compound; symmetry; functional; remark; top zone-centre optical mode [cm-1]
Mg₂GaPN₄; #82; ML-r2SCAN; without LO-TO splitting; 904
AlIrV2O8; C2/m; ML-r2SCAN+U; without LO-TO splitting; 963
SrBi₂S₂F₄; #139; ML-r2SCAN; without LO-TO splitting; 367
CH4N3Rb; Pnma; ML-r2SCAN+rVV10; without LO-TO splitting; 3520
K2CaP4O12; I-4; ML-r2SCAN; without LO-TO splitting; 1253
Pr₁₂Mo₂S₃O₂₁; #148; ML-r2SCAN; without LO-TO splitting; 731
Ba₂Cd₂O₂TeS; #156; ML-PBE0; without LO-TO splitting; 518
BaLiSb₂S₃O₂F₇; #15; ML-r2SCAN; without LO-TO splitting; 1019